## trigonal TaNb<sub>3</sub>As<sub>3</sub>PO<sub>20</sub> (P-3m1)
ML-HSE06 results
ε<sub>inf</sub>: 3.70

## monoclinic Na<sub>2</sub>SiBr<sub>7</sub> (C2/c)
ML-HSE06 results
ε<sub>inf</sub>: 3.24

## cubic KCdBr<sub>3</sub> (Pm-3m)
ML-r²SCAN results
ε<sub>∞</sub> (r2SCAN): 3.63

## orthorhombic Zn<sub>2</sub>AlSiPSe<sub>4</sub> (C222)
ML-r²SCAN and HSE06 results
ε<sub>inf</sub>: 6.34

## Ca3In2As4 (Pnnm)
ML-HSE06 results
ε<sub>inf</sub>: 9.9

## monoclinic NH4NaAsO3F·H2O (Pc)
ML-r²SCAN and r²SCAN+rVV10 results
ε<sub>inf</sub>: 2.34

## rhombohedral Ca<sub>2</sub>Mg<sub>2</sub>(ZrN<sub>2</sub>)N<sub>2</sub> (R-3m)
ML-HSE06 results
ε<sub>inf</sub>: 6.01

## hexagonal K<sub>2</sub>NaC<sub>6</sub>N<sub>9</sub> (P6<sub>3</sub>/m)
ML-r²SCAN results
ε<sub>inf</sub>: 2.42

## CsKCl2O8 (Pnma)
ML-r²SCAN results
ε<sub>inf</sub>: 2.20

## Y4Si3S12 (R3c)
ML-r²SCAN results
ε<sub>inf</sub>: 5.96

## orthorhombic Hf<sub>3</sub>SnO<sub>8</sub> (Aem2)
ML-r²SCAN results
ε<sub>inf</sub>: 4.40

## monoclinic As<sub>2</sub>S<sub>3</sub> (diarsenic trisulfide) (C2/m)
ML-r²SCAN and r²SCAN+rVV10 results
ε<sub>inf</sub>: 11.9